crystal, theory, remark, Vt shift [V]
"amorphous SiO2/HfO2 with a mixed-oxide dipole layer (50% Ce, 50% Sr)", ML-r2SCAN, a learned potential made the glass; this method failed a lab check; the HfO2 is largely crystalline, -0.732
"amorphous SiO2/HfO2 with a mixed-oxide dipole layer (75% La, 25% Ga)", ML-r2SCAN, a learned potential made the glass; this method failed a lab check; the HfO2 is largely crystalline, -0.517